Estimates for ideal, clean interfaces

| Crystal | Theory | Remark | Ideal work of separation (W_sep) [J/m²] |
|---|---|---|---|
| cubic YIr₂(111) covered by orthorhombic NiSb₂(010) | ML-predicted r2SCAN+rVV10 | - | 2.34 |
| trigonal BaMg₂As₂(0001) covered by cubic LaAlO₃(110) | ML-predicted r2SCAN+rVV10 | - | 1.18 |
| cubic ZrRh₃(100) covered by cubic ThGe(100) | ML-predicted r2SCAN+rVV10 | - | 3.93 |
| tetragonal K₂PdCl₄(100) covered by hexagonal Be(0001) | ML-predicted r2SCAN+rVV10 | this method failed a lab check: work of separation | 0.18 |
| Pnma Cr3C2(101) on P63/mmc Mg(0001) | ML-predicted r2SCAN+rVV10 | - | 2.41 |
| P-6m2 NbN(10-10) on R-3m Sr3V2O8(0001) | ML-predicted r2SCAN+rVV10 | this method failed a lab check: work of separation | 0.55 |
| P63/mcm Nb5N6(0001) on P63/mmc MoSe2(0001) | ML-predicted r2SCAN+rVV10 | this method failed a lab check: work of separation | 1.48 |
| tetragonal CuAlS₂(110) covered by cubic VRh₃(110) | ML-predicted r2SCAN+rVV10 | this method failed a lab check: work of separation | 2.76 |
| P-3m1 BaMg2As2(0001) on R-3m Bi2Te3(0001) | ML-predicted r2SCAN+rVV10 | - | 0.55 |
| Pnnm CrB4(001) on Fd-3m ZrW2(111) | ML-predicted r2SCAN+rVV10 | - | 5.67 |
| I4/mmm Y2BiO2(001) on I-4 ZnAl2Se4(100) | ML-predicted r2SCAN+rVV10 | this method failed a lab check: work of separation | 1.81 |
| Ccce AuSn4(001) on R-3m Bi2Te3(0001) | ML-predicted r2SCAN+rVV10 | this method failed a lab check: work of separation | 0.37 |